Machine-learning estimates, not calculations

4H-SiC, Be–Lu complex (Be_Si–Lu_C)
functional: surrogate HSE06 hybrid DFT
remark: shallow levels aren't counted
trap level E_t − E_v (0/−1): 1.69 eV

cubic diamond (C), N–O complex (N_C–O_C)
functional: surrogate HSE06 hybrid DFT
pair binding energy for (N_C-O_C)[0] formed from N_C[0] + O_C[0] (energy released on pairing): 3.74 eV

cubic Sc2O3, C–H complex (C_O–H_i)
functional: ML-estimated HSE06 hybrid DFT
pair binding energy for (C_O-H_i)[−1] formed from C_O[−2] + H_i[+1] (energy released on pairing): 2.46 eV

bixbyite In2O3, Be–P complex (Be_In–P_In)
functional: ML-HSE06 hybrid DFT
pair binding energy for (Be_In-P_In)[+3] formed from Be_In[+1] + P_In[+2] (energy released on pairing): 0.62 eV

zircon-type ZrSiO4 in I4_1/amd, Y_i diffusion, 3+ charge state
functional: ML-r2SCAN meta-GGA
migration barrier: 0.75 eV

zincite (ZnO), P–Li complex (P_Zn–Li_i)
functional: ML-HSE06 hybrid DFT
pair binding energy for n-type limit, E_F = E_c (energy released on pairing): -0.33 eV

ordered Hf0.5Zr0.5O2 in Pc, Be–La complex (Be_Zr–La_Hf), alloy with ordered site occupancy
functional: surrogate HSE06 hybrid DFT
pair binding energy for Fermi level at the host's own trapped hole's level (energy released on pairing): 1.29 eV

fluorite-type CaF2 in Fm-3m, Au_i diffusion, 1- charge state
functional: estimated r2SCAN meta-GGA
migration barrier: 1.12 eV

cubic InP in F-43m, O–Sc complex (O_P–Sc_In)
functional: ML-predicted HSE06 hybrid DFT
pair binding energy for (O_P-Sc_In)[0] formed from O_P[0] + Sc_In[0] (energy released on pairing): 0.4 eV

β-Si3N4 in P6_3/m, C–Mg complex (C_N–Mg_Si)
functional: ML-HSE06 hybrid DFT
pair binding energy for (C_N-Mg_Si)[−2] formed from C_N[0] + Mg_Si[−2] (energy released on pairing): -0.33 eV

α-quartz SiO2 in P3221, P on O's site next to interstitial F
functional: ML-HSE06 hybrid DFT
remark: shallow levels aren't counted
trap level E_t − E_v (+1/0): 2.87 eV

baddeleyite (ZrO2), In–Sr complex (In_Zr–Sr_Zr)
functional: ML-estimated HSE06 hybrid DFT
pair binding energy for neutral defects (energy released on pairing): 0.85 eV